These calculated values have been blurred a little, so none is exact

We ran approximate r²SCAN on the Se–vacancy pair moving on the P sublattice in InP (net charge 0) and found that its three-dimensional migration energy is 2.33 eV.
We ran approximate r²SCAN on Sn migration by the interstitial mechanism in SrTiO3 in I4/mcm (tetragonal, charge +4) and found that its three-dimensional migration energy is 2.72 eV.
We ran approximate r²SCAN on Mo_i diffusion in zinc-blende SZn in F-43m (triply positive, unpaired electrons: 3) and found that its three-dimensional migration energy is 1.54 eV.
We ran approximate r²SCAN on the Hf–vacancy pair moving on the B sublattice in zinc-blende BN in F-43m (doubly negative) and found that its three-dimensional migration energy is 5.17 eV.
We ran approximate r²SCAN on Co migration by the interstitial mechanism in AlAs in F-43m (zinc-blende, charge +1, unpaired electrons: 2) and found that its three-dimensional migration energy is 1.07 eV.
When B_i diffusion in α-quartz GeO2 in P3121 (singly positive) is calculated with approximate r²SCAN, the three-dimensional migration energy is 2.83 eV.
When Ga_i diffusion in hexagonal La2O3 in P-3m1 (singly positive) is calculated with approximate r²SCAN, the migration energy in the (0 0 1) plane is 2.01 eV.
We ran approximate r²SCAN on Ta_i diffusion in SeZn (doubly positive, unpaired electrons: 3) (remark: If the spin changes on the way, to 1 unpaired electrons, the barrier in r2SCAN could be as low as 1.30 eV) and found that its three-dimensional migration energy is 1.27 eV.
When Pd_i diffusion in polar orthorhombic HfO2 in Pca21 (doubly positive) is calculated with approximate r²SCAN, the migration barrier height along [0 0 1] is 2.05 eV.
We ran approximate r²SCAN on the O–vacancy pair moving on the N sublattice in GaN (doubly positive) (remark: The guest and the vacancy have formal charges of one sign, so they may repel, and be kept together only by the definition) and found that its migration energy in the (0 0 1) plane is 4.03 eV.
When B migration by the interstitial mechanism in Si2N2O in Cmc21 (orthorhombic, charge +3) is calculated with approximate r²SCAN, the migration barrier height along [0 0 1] is 1.52 eV.
When W_i diffusion in rhombohedral LiO3Ta in R3c (net charge +6) is calculated with approximate r²SCAN (remark: In r2SCAN a form with the displaced host atom further from the guest, or the host further rearranged, lies up to 0.2 eV below the lowest compact form; In r2SCAN the search met a form with two or more host atoms on other elements' sites, 3.4 eV under the path's top; The lowest form's or the saddle's largest moves, in the smaller cell and then in HSE06, add up to over 0.8 Å, so HSE06's value is less sure), the three-dimensional migration energy is 4.95 eV.
When Cu_i diffusion in bixbyite In2O3 in Ia-3 (doubly positive, unpaired electrons: 1) is calculated with approximate r²SCAN, the three-dimensional migration energy is 0.15 eV.
We ran approximate r²SCAN on As_i diffusion in bixbyite O3Y2 in Ia-3 (singly negative) and found that its three-dimensional migration energy is 0.92 eV.
We ran approximate r²SCAN on the N–vacancy pair moving on the Se sublattice in bulk 2H-Se2W in P63/mmc (singly positive) and found that its migration energy in the (0 0 1) plane is 3.66 eV.
When Ca migration by the interstitial mechanism in BAs in F-43m (zinc-blende, charge +2) is calculated with approximate r²SCAN, the three-dimensional migration energy is 2.37 eV.
When Ar_i diffusion in orthorhombic F3Y in Pnma (net charge 0) is calculated with approximate r²SCAN (remark: In r2SCAN another form that isn't compact lies up to 0.2 eV below the one that the barrier counts from), the migration barrier height along [0 1 0] is 0.24 eV.
We ran approximate r²SCAN on In migration by the vacancy mechanism in GaP in F-43m (zinc-blende, on Ga's site, paired with a vacancy of Ga, charge -3) (remark: The r2SCAN search in 216 sites also met a path whose top is at only about 2.1 eV) and found that its three-dimensional migration energy is 2.03 eV.
When Mg_i diffusion in cuprite Cu2O in Pn-3m (doubly positive) is calculated with approximate r²SCAN (remark: The lowest form's or the saddle's largest moves, in the smaller cell and then in HSE06, add up to over 0.8 Å, so HSE06's value is less sure), the three-dimensional migration energy is 1.13 eV.
When Ga migration by the vacancy mechanism in MgO in Fm-3m (rock-salt, on Mg's site, paired with a vacancy of Mg, charge -1) is calculated with approximate HSE, the three-dimensional migration energy is 2.11 eV.
We ran approximate HSE on Cl_i diffusion in garnet Al5O12Y3 in Ia-3d (singly negative) (remark: In r2SCAN a form with the displaced host atom further from the guest, or the host further rearranged, lies up to 0.7 eV below the lowest compact form) and found that its migration barrier height along [1 -1 1] is 0.42 eV.
We ran approximate r²SCAN on Sn migration by the interstitial mechanism in CdTe in F-43m (zinc-blende, charge +2) and found that its three-dimensional migration energy is 0.36 eV.
We ran approximate HSE on O migration by the vacancy mechanism in SiC in F-43m (3C, on Si's site, paired with a vacancy of Si, charge 0, unpaired electrons: 2) (remark: The search reached its limit of time before it had tried every likely hop, so a lower path is likelier than usual; In r2SCAN the search met a form with two or more host atoms on other elements' sites, 4.7 eV under the path's top; The r2SCAN search in 128 sites also met a path whose top is at only about 6.1 eV; If the spin changes on the way, to 0 unpaired electrons, the barrier in r2SCAN could be as low as 4.90 eV, or lower if opposite spins part; If the spin changes on the way, to 0 unpaired electrons, the barrier in HSE06 could be as low as 5.23 eV, or lower if opposite spins part; In r2SCAN, in the smaller cell, this record's own spin lies at only 5.03 eV at the highest saddle of the path with 0 unpaired electrons) and found that its three-dimensional migration energy is 7.58 eV.
When C migration by the vacancy mechanism in Ga2O3 in C2/m (β-phase, on O's site, paired with a vacancy of O, charge 0) is calculated with approximate HSE, the migration barrier height along [0 1 0] is 2.27 eV.
When Zr_i diffusion in bulk 2H-MoS2 in P63/mmc (doubly positive, unpaired electrons: 2) is calculated with approximate r²SCAN (remark: r2SCAN's barrier changed by -0.22 eV from the smaller supercell to the larger, so it may not be converged in the cell's size; The lowest form's or the saddle's largest moves, in the smaller cell and then in HSE06, add up to over 0.8 Å, so HSE06's value is less sure), the migration energy in the (0 0 1) plane is 0.87 eV.
When As_i diffusion in Si (singly negative) is calculated with approximate HSE, the three-dimensional migration energy is 0.58 eV.
We ran approximate r²SCAN on He_i diffusion in α-quartz O2Si in P3221 (net charge 0) and found that its migration barrier height along [0 0 1] is 0.65 eV.
We ran approximate HSE on the Mg–vacancy pair moving on the Zn sublattice in TeZn (doubly negative) and found that its three-dimensional migration energy is 1.16 eV.
We ran approximate r²SCAN on Cl_i diffusion in bulk 2H-S2W in P63/mmc (singly positive) and found that its migration energy in the (0 0 1) plane is 0.06 eV.
We ran approximate r²SCAN on S_i diffusion in AlN (doubly negative) (remark: r2SCAN's barrier changed by +0.35 eV from the smaller supercell to the larger, so it may not be converged in the cell's size) and found that its migration energy in the (0 0 1) plane is 1.66 eV.
We ran approximate HSE on Pd migration by the interstitial mechanism in BeO in P63mc (wurtzite, charge +2) and found that its three-dimensional migration energy is 0.98 eV.
When N_i diffusion in rutile O2Sn in P42/mnm (singly positive, unpaired electrons: 2) is calculated with approximate r²SCAN (remark: If the spin changes on the way, to 0 unpaired electrons, the barrier in r2SCAN could be as low as 1.06 eV; If the spin changes on the way, to 0 unpaired electrons, the barrier in HSE06 could be as low as 1.03 eV), the migration barrier height along [1 -1 0] is 1.6 eV.